Formula & Theory & n-type barrier height [eV] \\
\hline
Bi(0001) on Sr-ended SrSnO3(010) (orthorhombic perovskite structure) & ML-r2SCAN+rVV10 with HSE06 band edges & 1.3 \\
Ir(111)/Y2O3(110) (bixbyite type) & ML-r2SCAN+rVV10 with HSE06 band edges & 2.9 \\
Co(0001)/LiAlO2(100) (γ-LiAlO2 type) & ML-r2SCAN+rVV10 with HSE06 band edges & 2.5 \\
CoAl(110)/La-terminated La2SiO5(010) (X1 oxyorthosilicate type) & ML-r2SCAN+rVV10 with HSE06 band edges & 2.3 \\